Calculated results with some random noise added

1. hafnium(IV) oxide (Pca2₁), Sc–Si defect pair (Sc_Hf–Si_Hf): approximate HSE06 transition level above valence band (0/-1) 1.44 eV
2. 3C-carborundum (F-43m), Al–B defect pair (Al_Si–B_C): approximate HSE06 (remark: at or just beyond a band edge in HSE06) transition level above valence band (+1/0) 0.2 eV
3. ordered Hf₀.₅Zr₀.₅O₂ (Pc), Si–O defect pair (Si_Hf–Oᵢ), an ordered alloy: approximate HSE06 transition level above valence band (0/-2) 2.17 eV
4. α-gallium mononitride, Mn–Sc defect pair (Mn_Ga–Sc_Ga): approximate HSE06 transition level above valence band (+2/+1) 0.13 eV
5. alpha-Al2O3 (R-3c), Zr on Al's site: approximate HSE06 transition level above valence band (0/-1) 7.98 eV
6. β-gallium sesquioxide, Ti–H defect pair (Ti_Ga–Hᵢ): approximate HSE06 transition level above valence band (+2/+1) 3.1 eV
7. wurtzite aluminium nitride, C–vacancy defect pair (C_N–V_N): approximate HSE06 transition level above valence band (-1/-2) 5.22 eV